Compound & Space group & Method & Result \\
\hline
Y$_{4}$Zr$_{4}$ScN$_{8}$ & No. 10 & ML-r2SCAN & direction-averaged coefficient of linear thermal expansion (CLTE) at room temperature 7.2 10⁻⁶/K \\
LaSn3B2As3O18 & R3m & ML-r2SCAN, quasi-harmonic to first order & average linear CTE at room temperature (r2SCAN) 1.9 10⁻⁶/K \\